* Cu2SnTe3(010) [Imm2] on top of rubidium bromide (100) [Fm-3m]: ML-r2SCAN+rVV10 (remark: this method failed a lab check) W_sep 0.1 J/m2
* barium titanate (110) [P4mm] on top of cesium bromide (110) [Pm-3m]: ML-r2SCAN+rVV10 (remark: this method failed a lab check) W_sep 0.6 J/m2
* R3m GeTe(11-20) on P4/nmm LaOF(100), fit 2: ML-r2SCAN+rVV10 (remark: this method failed a lab check) W_sep 0.7 J/m2
* rhodium(100) [Fm-3m] on top of CaMg2Bi2(0001) [P-3m1]: ML-r2SCAN+rVV10 (remark: this method failed a lab check) W_sep 2.6 J/m2
* lanthanum hafnate (110) [Fd-3m] on top of tungsten disulfide (0001) [P6_3/mmc]: ML-r2SCAN+rVV10 (remark: this method failed a lab check) W_sep 0.3 J/m2
* molybdenum(110) [Im-3m] on top of indium phosphide (100) [F-43m], fit 2: ML-r2SCAN+rVV10 (remark: this method failed a lab check) W_sep 3.3 J/m2
* indium monoselenide (0001) [R3m] on top of germanium selenide (100) [Pnma]: ML-r2SCAN+rVV10 (remark: this method failed a lab check) W_sep 0.3 J/m2
* Ru5Si3(010) [Pbam] on top of AlInN2(100) [Pmc2_1] [wurtzite (11-20)]: ML-r2SCAN+rVV10 (remark: this method failed a lab check) W_sep 2.7 J/m2
* yttrium antimonide (100) [Fm-3m] on top of silica(100) [I-42d]: ML-r2SCAN+rVV10 (remark: this method failed a lab check) W_sep 1.7 J/m2
* Cmce KO(110) on Fm-3m PbSe(110): ML-r2SCAN+rVV10 (remark: this method failed a lab check) W_sep 0.6 J/m2
* YMg(100) [Pm-3m] on top of gadolinium stannate (110) [Fd-3m]: ML-r2SCAN+rVV10 (remark: this method failed a lab check) W_sep 3.5 J/m2
* gold(100) [Fm-3m] on top of YCuO2(11-22) [P6_3/mmc], fit 3: ML-r2SCAN+rVV10 (remark: this method failed a lab check) W_sep 1.2 J/m2
* bismuth sulfide (100) [Pnma] on top of Ti2AlN(0001) [P6_3/mmc]: ML-r2SCAN+rVV10 (remark: this method failed a lab check) W_sep 3.6 J/m2
* tungsten diselenide (0001) [P6_3/mmc] on top of erbium(10-11) [P6_3/mmc]: ML-r2SCAN+rVV10 (remark: this method failed a lab check) W_sep 1.4 J/m2
* zirconia(110) [Fm-3m] on top of ruthenium monosilicide (110) [P2_13]: ML-r2SCAN+rVV10 (remark: this method failed a lab check) W_sep 1.9 J/m2
* P63/mmc C(0001) on P-4m2 Ga2AsP(100) [zincblende (110)]: ML-r2SCAN+rVV10 (remark: this method failed a lab check) W_sep 0.2 J/m2
* lanthanum aluminate (110) [Pm-3m] on top of cobalt disilicide (110) [Fm-3m]: ML-r2SCAN+rVV10 (remark: this method failed a lab check) W_sep 2.0 J/m2
* NbRuSb(100) [F-43m] on top of strontium fluoride (110) [Fm-3m], fit 2: ML-r2SCAN+rVV10 (remark: this method failed a lab check) W_sep 0.8 J/m2
* Pm-3m RbCaF3(100) on P63/m Sr3GaN3(0001): ML-r2SCAN+rVV10 (remark: this method failed a lab check) W_sep 1.0 J/m2
* Fd-3m C(110) on R-3m RbHoS2(10-14): ML-r2SCAN+rVV10 (remark: this method failed a lab check) W_sep 0.9 J/m2
* Im-3m Li(111) on C2/m MgMoO4(110): ML-r2SCAN+rVV10 (remark: this method failed a lab check) W_sep 1.3 J/m2
* strontium sulfide (100) [Fm-3m] on top of HgCdTe2(100) [P-4m2] [zincblende (110)], fit 3: ML-r2SCAN+rVV10 (remark: this method failed a lab check) W_sep 0.3 J/m2
* potassium manganese fluoride (100) [Pm-3m] on top of alumina(01-12) [R-3c]: ML-r2SCAN+rVV10 (remark: this method failed a lab check) W_sep 1.8 J/m2
* P6/mmm LaZn5(10-10) on Fd-3m Si(110), fit 2: ML-r2SCAN+rVV10 (remark: this method failed a lab check) W_sep 2.5 J/m2